Machine-learning estimates, not calculations

Immm RbO(011) on R-3m SmSI(0001) / ML-r2SCAN+rVV10 / work of separation 0.3 J/m²
cubic Ge(110)/double perovskite Ca3WO6(010) junction / ML-r2SCAN+rVV10 / work of separation 1.3 J/m²
hexagonal Ti2InN(10-10)/β′-NbRu(110) junction / ML-r2SCAN+rVV10 / work of separation 2.6 J/m²
cubic CdTe(100)/tetragonal LaOBr(001) junction / ML-r2SCAN+rVV10 / work of separation 0.2 J/m²
rock-salt PaN(100)/L10 NbIr(101) junction / ML-r2SCAN+rVV10 / work of separation 3.4 J/m²
hexagonal Pt2Ge(10-11)/bcc Li(100) junction / ML-r2SCAN+rVV10 / work of separation 2.7 J/m²
orthorhombic Fe3Al2Si4(010)/fcc Co(110) junction / ML-r2SCAN+rVV10 / work of separation 4.4 J/m²
tetragonal LiOH(001)/rhombohedral RbHoS2(11-20) junction / ML-r2SCAN+rVV10 / work of separation 0.4 J/m²
tetragonal TiH2(101)/rock-salt HoAs(100) junction / ML-r2SCAN+rVV10 / work of separation 1.2 J/m²
R-3c Ga2O3(0001) on Fddd Ag2SO4(001) / ML-r2SCAN+rVV10 / work of separation 0.9 J/m²
tetragonal Zr3Te(110)/ilmenite-type CaSnO3(10-14) junction / ML-r2SCAN+rVV10 (remark: this method failed a lab check: work of separation) / work of separation 2.8 J/m²
R-3m PtTe(0001) on Fd-3m NdMg2(111) / ML-r2SCAN+rVV10 / work of separation 1.9 J/m²
tetragonal TaAs(103)/body-centered tetragonal In(110) junction / ML-r2SCAN+rVV10 / work of separation 1.3 J/m²
Fm-3m PmPo(100) on P42/mnm FeGa3(001) / ML-r2SCAN+rVV10 (remark: this method failed a lab check: work of separation) / work of separation 1.6 J/m²
orthorhombic CaCl2(110)/tetragonal Cu2HgSiTe4(001) junction / ML-r2SCAN+rVV10 / work of separation 0.3 J/m²
Pnnm PtGe2(010) on Pnna BiNbO4(010) / ML-r2SCAN+rVV10 (remark: this method failed a lab check: work of separation) / work of separation 0.8 J/m²